Rough figures, taken from calculations and perturbed at random

## Al2O3, substitutional In on the Al sublattice diffusing with a Al vacancy, q = -3, θ-phase
approximate r2SCAN results
migration barrier (along [0 1 0]): 2.34 eV